Surrogate-model predictions for real and hypothetical materials:

ML-DFT-r2SCAN predicts that the SmSnF$_7$ (11-1) surface (P2$_1$/c, no. 14) has a γ$_{surf}$ of 0.55 J/m^2.

ML-r²SCAN on a learned potential's paths gives Ca migration by the vacancy mechanism in Ca3Ti9In2Pd25 (C2/m) (path: the easiest) an E$_m$ of 1.35 eV.

ML-DFT-r2SCAN gives Ca$_2$ZrFe$_2$Co$_5$Ge$_6$ (F-43m, no. 216) a bulk modulus B of 97 GPa.

ML-RPBE predicts that the (100) surface of Cr(PO$_4$)(OH) (P-1, no. 2) has a RPBE adsorption energy of N of 1.85 eV.

an ML model of a learned potential predicts that lanthanum silicon yttrium oxynitride glass (La$_{0.57}$Si$_{0.39}$Y$_{0.04}$O$_{1.09}$N$_{0.403}$) has a mass density of 5.16 g/cc.

ML-r²SCAN+rVV10 predicts that amorphous Si64La36 oxynitride with 50% N (remark: a learned potential made the glass) has a formation energy per atom of -2.31 eV per atom.

ML-DFT-r2SCAN gives the (10-13) surface of Ni6IrZn3 (P6/mmm) a work function Φ of 4.73 eV.

ML-DFT-r2SCAN predicts that K$_6$TlGaSb$_4$ (Cm, no. 8) has a predicted bandgap energy of 0.57 eV.